Estimates from a network trained on simulations (not calculations)

1. Cu3Au(111) on BaO-ended BaZrO3(001) (cubic perovskite structure): ML-r2SCAN+rVV10 with HSE06 band edges Schottky barrier height for electrons 2.09 eV
2. HfIn7 intermetallic in #225: ML-DFT-r2SCAN ħω_p 5.88 eV
3. Rb4La4U7TcO28 (001) in #8: ML-DFT-r2SCAN surface energy per unit area 0.62 J/m2
4. K6Ti3Se2S4O3 in #12: ML-GW (G0W0@r2SCAN) estimated band gap 3.77 eV
5. MnSb4S7 in #12: ML-DFT-HSE06 electronic part of the relative permittivity (εel) 12.1
6. scandium tantalum cadmium oxide Sc7TaCd8O32 in #5, (010)-oriented surface: ML-DFT-r2SCAN surface energy per unit area 0.95 J/m2
7. Zn4Bi6O12S in #217, point defect V_S[0], S-rich: ML-DFT-r2SCAN defect formation energy 3.58 eV
8. non-crystalline (TiO2)0.734(Sc2O3)0.171(B2O3)0.095: ML-DFT-r2SCAN (remark: a learned potential made the glass) static relative permittivity εr 22.5